Estimates, from a fitted model

# ML-estimated formation enthalpy [eV/at.]; ML-estimated bulk modulus [GPa]; ML-estimated Young's modulus [GPa]
LiPrF4: -4.03, 78, 88
CsSF5: -2.13, 9, 10.9
Ru3Br2 (P21/c): -0.14, 55, 62
V2Mo4O17: -2.03, 47, 78
Li2SnBi4Te7S: -0.41, 33, 45.3
Li3CrSb2: -0.46, 38, 59
K2CdI4: -1.29, 11, 13.5
MoPd2: -0.09, 230, 255